Machine-learning estimates, not calculations

Vacancy-assisted Zr on Si sites (with V_Si) in CoSi2 (space group Fm-3m) (fluorite-type) was studied in ML-predicted r2SCAN, where its long-range migration barrier equals 2.18 eV. Within ML-HSE06, the 1NN complex of Nb substituting for Hf with Cr at an interstitial site in monoclinic HfO2 (space group P21/c) is found to have a fixed-charge binding energy for Nb_Hf(-1) + Cr_i(0) → Nb_Hf–Cr_i(-1) of 0.59 eV. Within surrogate HSE06, the Br_N-Cl_N complex in wurtzite AlN (space group P63mc) (remark: shallow levels aren't counted) is found to have a thermodynamic charge transition level (+4/+2) from the valence band of 3.46 eV. Within estimated HSE06, a complex of beryllium on the strontium site and iron substituting for titanium in tetragonal SrTiO3 is found to have a binding energy (positive if they attract) (Be_Sr(0) + Fe_Ti(-1) → Be_Sr–Fe_Ti(-1)) of -0.01 eV. The nearest-neighbour pair of the C_O substitutional defect and a single Be atom replacing Hf in HfSiO4 (space group I41/amd) was studied in estimated HSE06 (remark: shallow levels aren't counted), where its +1/0 level relative to the VBM equals 3.34 eV. Within ML-estimated r2SCAN, Pd atom at an interstitial site, q = +3 in bixbyite In2O3 is found to have a long-range migration barrier of 1.37 eV. Within surrogate HSE06, a single Ta atom replacing Ge adjacent to Na occupying one Ge site in quartz-type GeO2 (remark: shallow levels aren't counted) is found to have a transition level above valence band (+1/0) of 1.07 eV. Interstitial H beside substitutional Ga on the Si sublattice in α-quartz SiO2 was studied in estimated HSE06, where its binding energy (positive if they attract) (between neutral defects) equals 6 eV.